| Compound | Space group | System | Method | Remark | Result |
|---|---|---|---|---|---|
| V2PdBaO8 | P-3, no. 147 | - | ML-r²SCAN | - | mean electron mass 6.4 m_e |
| Sn2InP3 | P4bm | - | ML-r²SCAN | - | bulk modulus 64 GPa |
| HfO2 (100) (Pca2_1)/Tm2O3 (110) (Ia-3) interface | - | - | ML-r²SCAN+rVV10 with HSE06 band edges | 4f levels left out | valence offset (film less substrate) -0.37 eV |
| IrNiO3 | Im-3, no. 204 | - | ML-r²SCAN+U | - | bulk modulus 224 GPa |
| Ru2Y3Sr2 | C2/c, no. 15 | (111) slab | ML-GGA-PBEsol | - | work function 2.52 eV |
| Ba3Sn8Bi | R3c | - | ML-r²SCAN | - | bulk modulus 33.7 GPa |
| YZnHfFe | P4mm | - | ML-r²SCAN | - | energy of formation -0.13 eV/atom |
| C20H22N8Pd | P-1, no. 2 | - | ML-r²SCAN+rVV10 | - | hole mass 9.7 m_e |
| Si (100)–ZrB2 interface, with interfacial Se | - | - | ML-r²SCAN | - | interface energy 1.78 J/m² |
| BiNbO4 | Pbcn | (010) surface, from the bulk band edges | ML-HSE | - | ionization energy 6.34 eV |
| GdClBr2 | C2/m, no. 12 | - | ML-r²SCAN+rVV10 | - | estimated band gap 3.48 eV |
| SbTe2 | C2/m, no. 12 | - | ML-GW (G0W0@r²SCAN) | - | estimated band gap 0.71 eV |